Note: every value here is a machine-learned estimate of the named method's result; none was calculated or measured. Some random noise has been added.

ML-predicted HSE06 puts the interstitial detachment energy (cost of moving the added interstitial far from the cluster, all species neutral) for a vacant site bordered by three C in substitutional positions in Si (Fd-3m) with a single Cr interstitial attached at about 3.3 eV.
Our ML-predicted HSE06 estimate of the neutral-pair binding energy for interstitial Mo as a nearest neighbour of one O atom in an interstitial position in silicon is 0.6 eV.
Entry for a single Al atom replacing Ge as a nearest neighbour of substitutional Pd on the Ge site in germanium: ML-predicted HSE06 neutral complex binding energy = 0.1 eV.
Note on the Ti-on-Ge substitution and substitutional Pt side by side in germanium: neutral binding energy (referenced to the two isolated neutral defects, positive if pairing is favoured) with ML-predicted HSE06 is about 1.31 eV.
In ML-predicted HSE06, the interstitial-to-cluster binding energy associated with interstitial Al added to a monovacancy with two Te substituted in its first shell in germanium (remark: all defects neutral) is 3.6 eV.
At the ML-predicted HSE06 level, the binding energy (neutral pair relative to its separate neutral parts, positive if bound) for Ga substituting for Ge and Na on the Si sublattice side by side in SiGe (F-43m) is 1.0 eV.
ML-predicted HSE06 total binding energy (fully separated minus clustered, neutral charge states throughout) for the Zn2BV complex in Si (Fd-3m): 4.24 eV.
For an extra Pt atom between lattice sites bound to the B2V complex in germanium, we find the ML-predicted HSE06 trapping energy (energy released when the neutral cluster binds one more neutral interstitial) to be about 4.3 eV.
Based on ML-predicted HSE06, the pair binding strength (energy by which the neutral pair lies below its separate neutral constituents) for one Au atom in place of a host Ge atom adjacent to Au on the Ge sublattice in SiGe (F-43m) is estimated at about 0.51 eV.
In the ML-predicted HSE06 description of the dopant-decorated vacancy B3SeV in Si (Fd-3m), the total binding energy (energy released on assembling the neutral cluster from isolated neutral defects) is 4.7 eV.
In this work, the pair binding energy (neutral charge states, negative if unbound) for a complex of the Na_Si substitutional defect and a single La atom replacing Ge at nearest-neighbour separation in SiGe, ordered as zinc blende (the real alloy is random) at the ML-predicted HSE06 level is about 3.32 eV.
System: one Mo atom in an interstitial position bound to a vacancy with three B on neighbouring lattice sites in silicon (remark: all defects neutral); functional: ML-predicted HSE06; stepwise interstitial binding energy: 3.46 eV.
For the pair dissociation energy (energy needed to split the neutral pair into isolated neutral defects) of a pair of adjacent defects in germanium comprising an extra Zr atom between lattice sites and the Se-on-Ge substitution, ML-predicted HSE06 yields 1.32 eV.
Note on the nearest-neighbour configuration of Se occupying one Ge site and a single Sb atom replacing Ge in SiGe, ordered as zinc blende (the real alloy is random): binding energy (energy released when two neutral defects form a neutral pair) with ML-predicted HSE06 is 0.3 eV.
